ML-r2SCAN+rVV10 predicts that Ca₉Ba₃Fr₉P₃I₈ (space group P6/mmm, no. 191) has a formation energy of -1.1 eV/atom.

ML-r²SCAN predicts that the calcium palladium silicide Ca₂PdSi (space group P2₁/m, no. 11) has a predicted band gap of 0.0 eV.